# Approximate values from a learned model for possibly hypothetical materials (not calculations)

[ML-r2SCAN+U shifted to the HSE06 gap] CoMn2As3O12 [P-1, #2]: direct absorption edge (α = 1 μm⁻¹) = 2.24 eV
[ML-r2SCAN+rVV10 shifted to the HSE06 gap] Co2MnSrS6 [C2/c, #15]: direct absorption edge (α = 1 μm⁻¹) = 1.16 eV
[ML-r2SCAN+rVV10 shifted to the HSE06 gap] KCsGeSe2S [C2/m, #12]: direct absorption edge (α = 1 μm⁻¹) = 3.21 eV
[ML-r2SCAN+rVV10 shifted to the HSE06 gap] C12H12Eu2O16 [P2_1/m, #11]: direct absorption edge (α = 1 μm⁻¹) = 2.57 eV
[ML-r2SCAN+U shifted to the HSE06 gap] Nd2S2O7 [I41/a]: direct absorption edge (α = 1 μm⁻¹) = 5.58 eV
[ML-r2SCAN+rVV10 shifted to the HSE06 gap] ScCuBaTe3 [P2_1/m, #11]: direct absorption edge (α = 1 μm⁻¹) = 1.47 eV
[ML-r2SCAN shifted to the HSE06 gap] KYbP2O7·2H2O [P2_1/c, #14]: direct absorption edge (α = 1 μm⁻¹) = 5.15 eV
[ML-r2SCAN shifted to the HSE06 gap] BaB2Se4 [P2_1/c, #14]: direct absorption edge (α = 1 μm⁻¹) = 3.38 eV
[ML-r2SCAN shifted to the HSE06 gap+SOC] CdCu2SiSe4 [Pc, #7]: direct absorption edge (α = 1 μm⁻¹) = 1.68 eV
[ML-r2SCAN+rVV10 shifted to the HSE06 gap] C15H18I2O [C2, #5]: direct absorption edge (α = 1 μm⁻¹) = 3.69 eV
[ML-r2SCAN shifted to the HSE06 gap] NaAl(BH4)4 [I41/a]: direct absorption edge (α = 1 μm⁻¹) = 7.96 eV
[ML-r2SCAN+rVV10 shifted to the HSE06 gap] RbPd2S3 [R-3m]: direct absorption edge (α = 1 μm⁻¹) = 1.76 eV
[ML-r2SCAN+rVV10 shifted to the HSE06 gap] LaTiSbS6 [P21/m]: direct absorption edge (α = 1 μm⁻¹) = 1.20 eV
[ML-r2SCAN+U shifted to the HSE06 gap] Nb2Lu6TeO18 [P2_1/c, #14]: direct absorption edge (α = 1 μm⁻¹) = 4.44 eV
[ML-r2SCAN shifted to the HSE06 gap] Na5TlCO3Se3 [P-1, #2]: direct absorption edge (α = 1 μm⁻¹) = 2.28 eV
[ML-r2SCAN+U shifted to the HSE06 gap] CoRb2P3O12 [P-1, #2]: direct absorption edge (α = 1 μm⁻¹) = 2.10 eV
[ML-r2SCAN shifted to the HSE06 gap] AlLiSb4O8 [P3, #143]: direct absorption edge (α = 1 μm⁻¹) = 3.89 eV
[ML-r2SCAN+rVV10 shifted to the HSE06 gap] spinel In2MgSe4: direct absorption edge (α = 1 μm⁻¹) = 2.27 eV
[ML-r2SCAN+rVV10 shifted to the HSE06 gap] NbFr2Br4Cl2 [C2/m, #12]: direct absorption edge (α = 1 μm⁻¹) = 2.05 eV
[ML-r2SCAN+U shifted to the HSE06 gap] Tl2BaF8 [C2/m, #12]: direct absorption edge (α = 1 μm⁻¹) = 4.53 eV
[ML-r2SCAN+rVV10 shifted to the HSE06 gap] P6H8Cl8N4U [Pnnm, #58]: direct absorption edge (α = 1 μm⁻¹) = 3.57 eV
[ML-r2SCAN+rVV10 shifted to the HSE06 gap] NiCa2O2Br2 [P2_1/c, #14]: direct absorption edge (α = 1 μm⁻¹) = 4.46 eV
[ML-r2SCAN+U shifted to the HSE06 gap] GaCsBP3O11 [P-1, #2]: direct absorption edge (α = 1 μm⁻¹) = 7.96 eV
[ML-r2SCAN shifted to the HSE06 gap+SOC] WRb2O5 [P4/mmm, #123]: direct absorption edge (α = 1 μm⁻¹) = 3.94 eV